Calculated results with some random noise added

compound, space group, case, method, remark, pair binding energy (isolated defects minus complex) for (C_O-Sr_Hf)^+2 formed from C_O^+4 + Sr_Hf^-2 [eV]
HfZrO4, Pc, "C on O's site next to Sr on Hf's site, an ordered alloy", approximate HSE06, the host may rearrange around C_O–Sr_Hf(+2); the host may rearrange around C_O(+4), 1.49